A fitted model's guesses for real and hypothetical materials (not simulated directly):

formula & symmetry & case & theory & remark & result \\
\hline
crystalline Ti3YN4/a-ZrO2 stack, interfacial oxygen 4.5 nm⁻² & - & - & ML-r2SCAN & a learned potential made the glass & unrelaxed work of separation 4.82 J/m² \\
AlSF & P41212 & - & ML-r2SCAN+U & - & bulk modulus 88 GPa \\
GaCuPO4 & C2/c & - & ML-r2SCAN & - & mean electron effective mass 0.96 m_e \\
Cs2BrClF8 & Immm & - & ML-r2SCAN & - & mean electron effective mass 8.2 m_e \\
La3InPo6 & Cmc2_1 & - & ML-r2SCAN & - & mean electron effective mass 0.53 m_e \\
Hf2GeSiO8 & I-4 & interstitial H & an ML model of the study of a defect (r2SCAN, against HSE06's band edges) & further charges may be stable & defect's formation energy in mid-gap, under the growth that favours it 1.48 eV \\
InP0.5625As0.4375/GaSb0.125As0.875 heterojunction (substrate: InP(001)) & - & - & ML-HSE06 + SOC & this method failed a lab check & hole barrier from the first layer into the second -0.41 eV \\
SiHfOxNy glass (Si:Hf = 66:34, O:N = 74:26) & - & - & ML-r2SCAN+rVV10 & a learned potential made the glass & Young's modulus 116 GPa \\
α-cristobalite-type SiO2(111) with an Ag(111) overlayer & - & - & ML-r2SCAN+rVV10 with HSE06 band edges & - & electron barrier 4.79 eV \\
SMoO3 & R-3 & - & ML-HSE06 & - & estimated band gap 2.11 eV \\
La2Rh3ZnP4 & P-4m2 & - & ML-r2SCAN & - & bulk modulus 141 GPa \\
Sc3CoC4/InAs(110) & - & - & ML-r2SCAN & - & interface energy -0.13 J/m² \\
CsZnBr3 & C2/c & - & ML-r2SCAN+rVV10 & - & formation energy -1.46 eV/atom \\
ordered Ga0.5Al1.5O3 & P-1 & Mg_Al & ML-HSE06 & further charges may be stable & transition level above valence band (0/-1) 0.77 eV \\
amorphous Fe67B27Sc6 & - & - & ML-r2SCAN & a learned potential made the glass & density 6.73 g/cm³ \\
RhSi(001) with an Al(001) overlayer & - & - & ML-r2SCAN+rVV10 & this method failed a lab check & work of separation 2.45 J/m² \\
cubic SrTiO3(110)/trigonal GaPO4(10-10) interface & - & - & ML-r2SCAN+rVV10 with HSE06 band edges & - & valence offset (film less substrate) 2.81 eV \\
Au5SiP(221) slab & P4/mmm & - & ML-r2SCAN & - & surface energy 0.55 J/m2 \\
TlHfClO6 & P-31c & - & ML-r2SCAN & - & hole mass 1.09 m_e \\
TiNi2Ga on BP(001) & - & - & ML-r2SCAN & - & interface energy 1.10 J/m² \\
Al21Co2C9N10 & Cmc2_1 & - & ML-PBEsol & - & phonon-limited resistivity at 300 K 67 μΩ cm \\
V5Cr4Mn & P4/mmm & - & ML-r2SCAN & - & estimated band gap 0.00 eV \\
AlPSe4 & I-4 & V_P⁰, P-rich limit & ML-r2SCAN & - & formation energy 2.64 eV \\
BiGaTeO6 & P312 & N_O & ML-HSE06 & further charges may be stable & transition level above valence band (0/-1) 1.12 eV \\
CuHgGaTe3 & Pmn21 & - & ML-r2SCAN+rVV10 & - & formation energy -0.25 eV/atom \\
Hf2Zr3Pt3 & P6_3/mcm & - & ML-r2SCAN & - & plasma frequency 2.73 eV \\
PrZn6Cu2Ag6 & I4/mmm & V_Ag⁰, Ag-rich limit & ML-r2SCAN & - & formation energy 0.68 eV \\
Sc3MnPd2 & P4/mmm & - & ML-r2SCAN & - & estimated band gap 0.00 eV \\
C12H10Cu3I3N6 & P-1 & - & ML-r2SCAN+rVV10 & - & hole mass 5.9 m_e \\
Ba2H3Br & P-3m1 & for T = 300 K & ML-r2SCAN & - & isotopically pure lattice thermal conductivity 2.45 W/(m K) \\
Zr6Zn6Co3Ni2Pt4Rh2 & P-62m & - & ML-r2SCAN & - & plasma frequency 2.48 eV \\
amorphous Y86Pb14 oxynitride with 81% N & - & - & ML-r2SCAN & a learned potential made the glass & static dielectric constant 22.2 \\